A fitted model's guesses for real and hypothetical materials (not simulated directly)

At the ML-r2SCAN+rVV10 with HSE06 band edges level, monolayer InSe on Sc(10-10) (remark: this method failed a lab check) shows an electron Schottky barrier of 0.94 eV.